Predictions of a model fitted to DFT for possibly hypothetical materials (not simulated directly).

ML-r2SCAN+rVV10 run on ordered Bi2Te0.75Se2.25 in Cmc21, 300 K finished: coherences' conductivity κC as a percentage of total lattice thermal conductivity = 25
ML-r2SCAN run on SrCo2Te2 in I4/mmm finished: volume-specific absorption cross-section σ_abs/V of a small sphere in H₂O (700–1350 nm) = 6.8 μm²/μm³
ML-HSE06 run on (11-20)-oriented SiAs surface in R3m, from the bulk band edges finished: CBM depth below vacuum = 3.9 eV
ML-r2SCAN run on CaLaNi6Sb4 in P-6m2 finished: abs((N_↑ − N_↓)/(N_↑ + N_↓)) at EF = 3 %